Values estimated by a neural network for known or invented materials.

WSeS (P63mc)
functional: ML-r2SCAN+rVV10 and r2SCAN
highest piezoelectric d constant for shear deformation: 1.90 pC/N

Ni7Ga7Mg38Lu5 (Imm2)
functional: ML-DFT-r2SCAN
density of states at the Fermi energy: 0.373 per eV per atom

Fe4Rh6PtLa2 (R-3m)
functional: ML-DFT-r2SCAN
mass per unit volume: 10.2 g/cm^3

Ni3Cu2Si2 (R3m)
functional: ML-DFT-r2SCAN
elastic constant C11: 301 GPa